A machine-learned model estimated all of the following values to approximate the stated functional; they are not calculations or measurements. Some random noise has been added.

For reference, the ML-predicted HSE06 binding energy E<sub>b</sub> (neutral pair from neutral constituents, positive if bound) for the Pd–Sc complex (Pd<sub>i</sub>–Sc<sub>Ge</sub>) in zinc-blende SiGe (chemically ordered alloy) is 2.81 eV.
In ML-predicted r2SCAN, the bulk-to-interface segregation energy associated with the Mo$_3$Ga/Si (111) interface with an extra Cu atom between lattice sites (remark: an idealized interface) is -1.90 eV.
For reference, the ML-predicted HSE06 binding energy of the complex for neutral defects (isolated defects minus complex) for a boron–sodium defect pair (B_Si–Na_Si) in zinc-blende GeSi (an ordered alloy) is 0.7 eV.
Our ML-predicted r2SCAN+rVV10 estimate of the relaxed work of separation for the Al (111)-on-SrF$_2$ (110) interface carrying an amount of Si equivalent to 1/4 ML (remark: this method failed a lab check: a work of adhesion's change between two substrates) is 0.6 J/m².
For the relaxed interfacial work of separation for an interface holding 2.3 N atoms per square nanometre between Cu (001) and Sb$_2$O$_3$ (100) (remark: not checked against measurements), the ML-predicted r2SCAN value is about 0.01 J/m².
Turning to the $\mathrm{Al_{Ge}}$–$\mathrm{S_{i}}$ pair in zincblende Si$_{0.5}$Ge$_{0.5}$ (ordered mixed crystal), the ML-predicted HSE06 complex binding energy (> 0 is attractive) for neutral pair from neutral constituents amounts to 0.4 eV.
Method: ML-predicted r2SCAN+rVV10; property: film-substrate work of separation (including relaxation, with the impurity remaining on the surface where it is more stable); structure: Ag (111) bonded to ZrN (001) with 9.5e14 Mn atoms per square centimetre in between (remark: this method has passed no lab check, and failed one on pairs that react); value: 3.0 J/m².
As for a N_O-C_O pair in zircon-type O₄SiZr, the E_bind (neutral pair from neutral constituents, positive means attraction) with ML-predicted HSE06 comes out at 1.15 eV.
Method: ML-predicted HSE06; property: E_bind (neutral defects, > 0 is attractive); structure: a pair made of interstitial hafnium and nickel at the boron position in BN (F-43m); value: 4.55 eV.
According to ML-predicted HSE06, the binding energy (isolated defects minus complex) for neutral pair from neutral constituents for the $\mathrm{O_{i}}$–$\mathrm{Na_{Ge}}$ pair in zinc-blende Si$_{0.5}$Ge$_{0.5}$ (ordered alloy phase) equals 2.3 eV.
Evaluating the interfacial segregation energy (energy at the preferred interface site, taking the semiconductor interior as zero) for one C atom in place of a host Ge atom in the interfacial region of NiSi$_2$ (fluorite type)/Ge (001) (remark: an idealized interface) with ML-predicted r2SCAN gives -0.15 eV.
The work of separation after relaxation obtained with ML-predicted r2SCAN+rVV10 for Pt (111) in contact with YOF (0001) across an interface containing an amount of S equivalent to 1/4 ML (remark: this method failed a lab check: a work of adhesion's change between two substrates) is 0.4 J/m².
System: the Sb (0001)/YB$_6$ (111) stack with N at a dose of 5.2e14 cm^-2 between the layers (remark: this method has passed no lab check, and failed one on pairs that react); functional: ML-predicted r2SCAN+rVV10; interfacial work of separation: 0.4 J/m².
